| crystal | symmetry | method | electron-phonon resistivity at 300 K [μΩ·cm] |
|---|---|---|---|
| InY₄N₃ | P6₃/mmc | ML-DFT-r2SCAN | 32.4 |